Surrogate-model predictions

Compound  Theory  Remark  W_sep [J m⁻²]
hexagonal Ta4AlC3(0001) on top of cubic TiRu(110)  estimated r2SCAN+rVV10  -  5.16
orthorhombic PdSi(011) on top of C49 ZrSi2(010)  estimated r2SCAN+rVV10  -  3.02
Fm-3m Rh(100) on Pm-3m VRh3(100)  estimated r2SCAN+rVV10  -  6.83
Fe(110)/cuprite-type Cu2O(111) stack  estimated r2SCAN+rVV10  this method failed a lab check: a work of adhesion's change between two substrates  2.68
face-centered cubic Pt(100) on top of tetragonal Pr2O2Te(101)  estimated r2SCAN+rVV10  this method failed a lab check: work of separation  1.69
Fm-3m DyH2(110) on P-6m2 WC(10-10)  estimated r2SCAN+rVV10  -  2.58
cementite-type Cr3C(001) on top of tetragonal Ba2SnO4(001)  estimated r2SCAN+rVV10  this method failed a lab check: work of separation  1.62
Pnma LaGaO3(100) on P-4m2 InGaP2(112) [zincblende (110)]  estimated r2SCAN+rVV10  -  1.52
K(110)/BaO-terminated cubic perovskite-type BaSnO3(001) stack  estimated r2SCAN+rVV10  this method failed a lab check: a work of adhesion's change between two substrates  0.52
body-centered cubic Li(110) on top of hexagonal Pt2Ge(10-10)  estimated r2SCAN+rVV10  -  2.61
rhombohedral HgIn(01-12) on top of cubic CoSi2(111)  estimated r2SCAN+rVV10  -  1.64
orthorhombic Ru4Si3(001) on top of B1 KF(100)  estimated r2SCAN+rVV10  this method failed a lab check: work of separation  0.45
P63/mmc Ti3Al(20-21) on P-62m TaN(10-10)  estimated r2SCAN+rVV10  -  5.25
Pm-3m TaIr3(100) on P-3m1 Ba3MgNb2O9(01-11)  estimated r2SCAN+rVV10  this method failed a lab check: work of separation  3.47
La(001)/anti-anatase-type Mo2N(101) stack  estimated r2SCAN+rVV10  this method has passed no lab check, and failed one on pairs that react  3.41
hexagonal AgCoO2(10-10) on top of tetragonal MnO2(110)  estimated r2SCAN+rVV10  -  0.93
α-Ta(110) on top of monoclinic Ta2Te3(20-1)  estimated r2SCAN+rVV10  -  1.47
tetragonal Pt2Si(101) on top of tetragonal Fe2B(101)  estimated r2SCAN+rVV10  -  3.09
I4/mmm WSi2(001) on Fddd TiSi2(111)  estimated r2SCAN+rVV10  -  2.76
cubic Laves phase YRh2(111) on top of rhombohedral Ba3Nb2O8(0001)  estimated r2SCAN+rVV10  this method failed a lab check: work of separation  1.34
MAX-phase Ti2GaN(0001) on top of orthorhombic ZnSiN2(100)  estimated r2SCAN+rVV10  this method failed a lab check: work of separation  4.08
tetragonal Zr3Te(110) on top of cubic HgF2(100)  estimated r2SCAN+rVV10  this method failed a lab check: work of separation  6.11
body-centered cubic K(110) on top of TaN(10-11) (P-6m2)  estimated r2SCAN+rVV10  -  0.97
P42/mnm ZnF2(110) on F-43m BAs(110)  estimated r2SCAN+rVV10  -  0.65